Machine-learning estimates (not first-principles results)

ML-r2SCAN meta-GGA run on MgSnSi₂O₆ (No. 15) finished: electron effective mass m* = 1.30 m_0
ML-r2SCAN meta-GGA run on LaSi₂MoP₉ (No. 146) finished: electron effective mass m* = 0.90 m_0
ML-r2SCAN meta-GGA run on Pb₃Y₄F₁₈ (No. 217) finished: electron effective mass m* = 2.36 m_0
ML-r2SCAN+rVV10 run on K₂Sc₂PuS₆ (No. 12) finished: electron effective mass m* = 10.0 m_0
ML-r2SCAN+rVV10 run on LiYP₂S₇ (No. 12) finished: electron effective mass m* = 1.25 m_0
ML-r2SCAN+rVV10 run on RbCu₂AuS₂ (No. 12) finished: electron effective mass m* = 0.42 m_0
ML-r2SCAN meta-GGA run on Fr₂KGa₃F₁₂ (No. 166) finished: electron effective mass m* = 0.50 m_0
ML-r2SCAN meta-GGA run on As10Se19 (P42/n) finished: electron effective mass m* = 0.81 m_0
ML-r2SCAN+U run on MnMoO₄ (No. 173) finished: electron effective mass m* = 5.8 m_0
ML-r2SCAN+rVV10 run on Fr₆Y₂Mg₃SbP₅ (No. 187) finished: electron effective mass m* = 0.33 m_0
ML-r2SCAN meta-GGA run on BaCu₄Te₃ (No. 63) finished: electron effective mass m* = 0.32 m_0
ML-r2SCAN meta-GGA run on TiC3O9 (Cc) finished: electron effective mass m* = 4.4 m_0
ML-r2SCAN meta-GGA run on CsRbZrBi2 (P-42m) finished: electron effective mass m* = 1.01 m_0
ML-r2SCAN+rVV10 run on Fr₇K₇Sr₁₀SbBr₃₁ (No. 5) finished: electron effective mass m* = 0.57 m_0
ML-r2SCAN meta-GGA run on Be₂NH (No. 166) finished: electron effective mass m* = 0.55 m_0
ML-r2SCAN meta-GGA run on K₄W₂O₆S₂·3H₂O (No. 15) finished: electron effective mass m* = 6.0 m_0
ML-r2SCAN meta-GGA run on Zn₂LaAsO₆ (No. 15) finished: electron effective mass m* = 0.41 m_0
ML-r2SCAN+rVV10 run on KMgScTe₃ (No. 11) finished: electron effective mass m* = 0.85 m_0
ML-r2SCAN+rVV10 run on YInTe₃ (No. 156) finished: electron effective mass m* = 0.28 m_0
ML-r2SCAN meta-GGA run on RbRh3Se5 (C2/m) finished: electron effective mass m* = 0.95 m_0
ML-r2SCAN+U run on Mn₂(SO₃)(OH)₂ (No. 62) finished: electron effective mass m* = 3.0 m_0
ML-r2SCAN meta-GGA run on KAl4O2N3 (Amm2) finished: electron effective mass m* = 0.42 m_0
ML-r2SCAN meta-GGA run on MgBeH₄ (No. 141) finished: electron effective mass m* = 0.52 m_0
ML-r2SCAN meta-GGA run on SrGe₃S₄ (No. 6) finished: electron effective mass m* = 0.37 m_0
ML-r2SCAN meta-GGA run on Ba₃Gd₂In₃H₂₁ (No. 33) finished: electron effective mass m* = 3.1 m_0
ML-r2SCAN meta-GGA run on BaCa₂S₃ (No. 164) finished: electron effective mass m* = 0.46 m_0
ML-r2SCAN meta-GGA run on Na3Mg2V3ZnO12 (P21) finished: electron effective mass m* = 17.4 m_0
ML-r2SCAN meta-GGA run on Al₂MnO₂Se₂ (No. 115) finished: electron effective mass m* = 0.70 m_0
ML-r2SCAN+rVV10 run on CaZn₄O₅ (No. 221) finished: electron effective mass m* = 0.243 m_0
ML-r2SCAN+U run on SnCoRhO₆ (No. 1) finished: electron effective mass m* = 6.0 m_0
ML-r2SCAN meta-GGA run on CsScO₂ (No. 65) finished: electron effective mass m* = 0.68 m_0
ML-r2SCAN+rVV10 run on ordered CaI₁.₅Cl₀.₅ (No. 12) finished: electron effective mass m* = 0.88 m_0